a-SiO$_{2}$–CaO–MgO–B$_{2}$O$_{3}$ (66.7 mol% SiO$_{2}$, 17.7 mol% CaO, 11.5 mol% MgO, 4.2 mol% B$_{2}$O$_{3}$)
functional: ML-r2SCAN+rVV10
remark: a learned potential made the glass
elastic modulus: 67 GPa

a-P$_{2}$O$_{5}$–Lu$_{2}$O$_{3}$–La$_{2}$O$_{3}$–Y$_{2}$O$_{3}$ (52 mol% P$_{2}$O$_{5}$, 28 mol% Lu$_{2}$O$_{3}$, 12 mol% La$_{2}$O$_{3}$, 8 mol% Y$_{2}$O$_{3}$)
functional: ML-r2SCAN
remark: a learned potential made the glass
static dielectric constant: 9.4

Zn$_{2}$NbLi$_{3}$Sb$_{2}$O$_{10}$ [P2$_{1}$]
functional: ML-r2SCAN and HSE06
high-frequency dielectric constant ε$_{∞}$: 4.08

a-SiO$_{2}$–B$_{2}$O$_{3}$–MgO (69.5 mol% SiO$_{2}$, 22 mol% B$_{2}$O$_{3}$, 8.5 mol% MgO)
functional: ML-r2SCAN+rVV10
remark: a learned potential made the glass
mass density ρ$_{m}$: 2.12 g/cc

ThNa$_{2}$P$_{2}$ [P$\bar{3}$m1]
functional: ML-r2SCAN
high-frequency dielectric constant ε$_{∞}$: 7.84

FeSr$_{2}$N$_{2}$F [Pnma], N vacancy, in the growth that favours it most
functional: ML-r2SCAN with HSE06 band edges
remark: further charges may be stable
defect formation energy with E$_{F}$ halfway between the VBM and CBM: 0.79 eV

Ni$_{2}$Cu$_{3}$Fe$_{2}$Zn$_{20}$Al$_{10}$Mg$_{3}$ [R$\bar{3}$m]
functional: ML-r2SCAN
formation energy: -0.14 eV per atom

a-ZnO-SnO$_{2}$-In$_{2}$O$_{3}$ (molar ratio 47.7:36:16.3)
functional: ML-r2SCAN+rVV10
remark: a learned potential made the glass
ΔE$_{f}$: -1.70 eV per atom

In$_{0.25}$Al$_{0.25}$Ga$_{0.5}$Sb/InSb, pseudomorphic on In$_{0.8125}$Ga$_{0.1875}$Sb(001)
functional: ML-HSE06 + spin-orbit coupling
remark: this method failed a lab check
conduction band offset ΔE$_{c}$ (positive if lower in In$_{0.25}$Al$_{0.25}$Ga$_{0.5}$Sb): -0.18 eV

AgRe2N4 [I-42m], neutral N vacancy, N-rich
functional: ML-r2SCAN
formation energy E$_{f}$: 0.98 eV

AlN [F-43m], Te on N's site, in the growth that favours it most
functional: ML-r2SCAN with HSE06 band edges
remark: further charges may be stable
defect formation energy with E$_{F}$ halfway between the VBM and CBM: 4.00 eV

In$_{5}$LiS$_{8}$ [F$\bar{4}$3m], S self-interstitial
functional: ML-DD-RSH-CAM
remark: further charges may be stable
(1+/0) charge transition level above the VBM: 1.04 eV

ScAlSnSbPd [Pbcm]
functional: ML-r2SCAN
formation energy: -0.62 eV per atom

AgGe2SbTe4 [Fmm2]
functional: ML-r2SCAN+rVV10
ħω_p: 1.30 eV

AlMo$_{4}$GeC$_{2}$ [P$\bar{6}$m2]
functional: ML-PBEsol
ρ(300 K): 28.6 μΩ-cm

1L-GeSe/As(01$\bar{1}$2)
functional: ML-r2SCAN+rVV10 with HSE06 band edges
remark: this method failed a lab check
Schottky barrier Φ$_{n}$: 1.17 eV